Calculated results with some random noise added

ZnSe (F-43m), Zr_i [+1], zinc-blende, unpaired electrons: 3 by approximate HSE06 (remark: The search reached its limit of time before it had tried every likely hop, so a lower path is likelier than usual; If the spin changes on the way, to 1 unpaired electrons, the barrier in r2SCAN could be as low as 0.78 eV) → diffusion barrier (in all three dimensions) 1.86 eV
MoS2 (P63/mmc), interstitially diffusing Zn carrying total charge +2, bulk 2H by approximate r2SCAN → migration enthalpy (within the (0 0 1) plane) 0.48 eV
BAs (F-43m), substitutional In on the B sublattice diffusing with a B vacancy carrying total charge -3, zinc-blende by approximate r2SCAN (remark: The r2SCAN search in 216 sites also met a path whose top is at only about 3.4 eV) → diffusion barrier (in all three dimensions) 3.58 eV
wurtzite aluminum nitride, interstitial vanadium diffusion, 2+ charge state, unpaired electrons: 3 by approximate r2SCAN (remark: r2SCAN's barrier changed by +0.47 eV from the smaller supercell to the larger, so it may not be converged in the cell's size) → barrier to migration along the (0 0 1) plane 2.81 eV
WSe2 (P63/mmc), titanium migration by the interstitial mechanism, bulk 2H, charge +1, unpaired electrons: 3 by approximate r2SCAN → diffusion barrier (within the (0 0 1) plane) 1.15 eV
tetragonal SrTiO3, mobile interstitial Ag with charge +1 by approximate r2SCAN → migration barrier (in all three dimensions) 1.37 eV
GaAs (F-43m), diffusing Ti interstitials in the +2 charge state, zinc-blende, unpaired electrons: 2 by approximate HSE06 → migration energy (in all three dimensions) 1.32 eV
ZrO2, Ru on interstitial sites in the +4 charge state, monoclinic, unpaired electrons: 2 by approximate HSE06 → migration barrier (along [1 0 1]) 3.05 eV
CaF2, interstitial Cr atoms [+3], fluorite-type, unpaired electrons: 3 by approximate r2SCAN → rate-limiting migration barrier (in all three dimensions) 1.99 eV
BeO, interstitial P with charge +5, wurtzite by approximate HSE06 (remark: In r2SCAN another form that isn't compact lies up to 0.1 eV below the one that the barrier counts from) → migration barrier (within the (0 0 1) plane) 3.09 eV
Ga2O3 (C2/m), Ca migration by the vacancy mechanism, β-phase, on Ga's site, paired with a vacancy of Ga, charge -4 by approximate r2SCAN (remark: The guest and the vacancy have formal charges of one sign, so they may repel, and be kept together only by the definition; In r2SCAN a form with the empty site further from the guest, or the host further rearranged, lies up to 0.5 eV below the lowest compact form; The r2SCAN search in 90 sites also met a path whose top is at only about 1.8 eV) → long-range migration barrier (along [0 1 0]) 1.89 eV
bixbyite Sc2O3, B atom at an interstitial site [+3] by approximate r2SCAN → energy barrier for diffusion (excluding formation) (in all three dimensions) 2.46 eV
Al2O3, Zr interstitial carrying total charge +4, θ-phase by approximate HSE06 (remark: r2SCAN's barrier changed by +0.51 eV from the smaller supercell to the larger, so it may not be converged in the cell's size; In r2SCAN a form with the displaced host atom further from the guest, or the host further rearranged, lies up to 0.3 eV below the lowest compact form) → hopping barrier for long-range diffusion (along [0 1 0]) 1.99 eV
zinc-blende ZnS, S-site N with an adjacent S vacancy in charge state -1 by approximate r2SCAN (remark: The lowest form's or the saddle's largest moves, in the smaller cell and then in HSE06, add up to over 0.8 Å, so HSE06's value is less sure) → migration enthalpy (in all three dimensions) 3.59 eV
ZrSiO4, C_O–V_O pair with charge -2, zircon-type by approximate HSE06 → long-range migration barrier (in all three dimensions) 3.95 eV
In2O3, Ru_i, q = +2, bixbyite by approximate r2SCAN (remark: At the highest saddle the closed shell isn't the lowest electronic state; If the spin changes on the way, to 2 unpaired electrons, the barrier in r2SCAN could be as low as 2.16 eV) → rate-limiting migration barrier (in all three dimensions) 2.72 eV